At the ML-r2SCAN+rVV10 with HSE06 band edges level, cubic MgAg(110) deposited on cubic MgS(100) (remark: this method failed a lab check) shows an E_c − E_F at the interface of 1.2 eV. At the ML model of a dielectric-dependent hybrid+SOC level, the LaScO₃/BaSnO₃ interface on a (001) GdScO₃ substrate (remark: this method failed a lab check) shows a valence band offset of LaScO₃ with respect to BaSnO₃ of 0.7 eV. At the ML-r2SCAN with HSE06 band edges level, HfPt3 on 3C-SiC(001) (remark: this method failed a lab check) shows an E_c − E_F at the interface of 0.7 eV. According to ML-r2SCAN+rVV10, bilayer VMoS4 (remark: this method failed a lab check) has an interfacial work of separation of 0.37 J/m^2.